Machine-learning estimates, not calculations

A C–Ca defect pair (C_i–Ca_Ga) in β-Ga2O3 was studied in ML-predicted DFT-HSE06, where its association energy (positive means attraction) for neutral defects equals 3.28 eV. A Li–Mo defect pair (Li_i–Mo_Ge) in alpha-quartz GeO2 was studied in surrogate DFT-HSE06 (remark: shallow levels aren't counted), where its trap depth E_c − E_t (+3/+2) equals 3.47 eV.